crystal, space group, theory, ordinary index no at 589 nm (E ⊥ c)
Zn2AlRh3S8, R-3m, ML-r²SCAN shifted to the HSE06 gap, 3.35
AgCuMgSnSe4, "I-4, #82", ML-r²SCAN+rVV10 shifted to the HSE06 gap, 2.94
Sn4SiS6, "P-3m1, #164", ML-r²SCAN+rVV10 shifted to the HSE06 gap, 3.71
Ag6Ge2SnS8, P-4m2, ML-r²SCAN shifted to the HSE06 gap, 2.94